Machine-learning estimates, not calculations

Crystal & Case & Theory & Remark & Result \\
\hline
monoclinic HfO2 & Ti substituting for Hf paired with a Na atom at an interstitial site & ML-predicted HSE06 & - & energy gain upon Ti_Hf(-1) + Na_i(+1) → Ti_Hf–Na_i(0) 0.75 eV \\
4H-SiC & Au on C's site next to interstitial F & ML-HSE06 & shallow levels aren't counted & position of the -1/-2 level above the VBM 2 eV \\